compound & functional & remark & VBM of the first layer relative to the second layer [eV] \\
\hline
In$_x$Al$_{1-x}$As (x = 0.75)/Hg$_x$Mg$_{1-x}$Se (x = 0.4375) heterojunction (substrate: Hg$_{0.625}$Mg$_{0.375}$S(001)) & ML-HSE06+SOC & this method failed a lab check & 0.82 \\